Machine-learning estimates, not calculations

YH2(110) (Fm-3m) grown on Li3Sb(110) (Fm-3m) / ML-r2SCAN+rVV10 (remark: this method failed a lab check: work of separation) / work of separation 1.1 J/m²
F-43m GaAs(110) on I-42d AgInS2(110) / ML-r2SCAN+rVV10 / work of separation 1.4 J/m²
LaMg3(111) (Fm-3m) grown on Bi(0001) (R-3m) / ML-r2SCAN+rVV10 / work of separation 1.5 J/m²
Sr3As4(010) (Fdd2) grown on Li2S(110) (Fm-3m) / ML-r2SCAN+rVV10 / work of separation 0.7 J/m²
LaCu2(10-11) (P6/mmm) grown on MoTe2(0001) (P63/mmc) / ML-r2SCAN+rVV10 (remark: this method failed a lab check: work of separation) / work of separation 0.9 J/m²
KBr(100) (Fm-3m) grown on Na2PtO2(001) (Immm) / ML-r2SCAN+rVV10 / work of separation 0.6 J/m²
Li(110) on a SrMoO4(112) substrate / ML-r2SCAN+rVV10 (remark: this method failed a lab check: a work of adhesion's change between two substrates) / work of separation 1.2 J/m²
ZrTe5(010) (Cmcm) grown on Ag3PSe4(010) (Pmn21) / ML-r2SCAN+rVV10 (remark: this method failed a lab check: work of separation) / work of separation 0.3 J/m²
I4/mmm Pt2Si(101) on P213 PdGa(111) / ML-r2SCAN+rVV10 / work of separation 3.1 J/m²
YB12(111) (Fm-3m) grown on PrCd(100) (Pm-3m) / ML-r2SCAN+rVV10 / work of separation 3.7 J/m²
C2/m Ta2Te3(20-1) on P21/m TaSe3(10-2) / ML-r2SCAN+rVV10 / work of separation 0.3 J/m²
CoAl(110) (Pm-3m) grown on Ga2Se3(010) (Cc) / ML-r2SCAN+rVV10 (remark: this method failed a lab check: work of separation) / work of separation 1.5 J/m²